Output of a DFT surrogate for possibly hypothetical materials (not first-principles results):

ML-r2SCAN run on Sb contact to InAs(100) finished: interface energy = 0.54 J/m²
ML-r2SCAN run on ZrRu2 on SiGe(001) finished: interface energy = -0.03 J/m²
ML-r2SCAN run on W2B contact to c-BN(110) finished: interface energy = 4.50 J/m²
ML-r2SCAN run on ScGa on Ga2AsP(001) finished: interface energy = -0.40 J/m²
ML-r2SCAN run on ZrZn2 contact to Ga2AsSb(001) finished: interface energy = 0.21 J/m²
ML-r2SCAN run on Re2P contact to SiGe(100) finished: interface energy = 1.35 J/m²
ML-r2SCAN run on Hf2Ni contact to SiGe(100) finished: interface energy = -0.13 J/m²
ML-r2SCAN run on NbGa3 contact to Cd2SeTe(001) finished: interface energy = 1.03 J/m²
ML-r2SCAN run on CoAl contact to CdSe(000-1) finished: interface energy = 1.00 J/m²
ML-r2SCAN run on LaPd3 contact to GaN(10-10) finished: interface energy = 0.86 J/m²
ML-r2SCAN run on V2AlC contact to β-Ga2O3(-201) finished: interface energy = -1.82 J/m²
ML-r2SCAN run on Au2Ga contact to AlGaSb2(110) finished: interface energy = 0.27 J/m²
ML-r2SCAN run on InP3 on AlGaN2(10-10) finished: interface energy = 1.69 J/m²
ML-r2SCAN run on TiAl on BAs(001) finished: interface energy = 0.74 J/m²
ML-r2SCAN run on VPd2 contact to CdSe(10-10) finished: interface energy = 0.69 J/m²
ML-r2SCAN run on ZrW2 contact to CdTe(001) finished: interface energy = 0.76 J/m²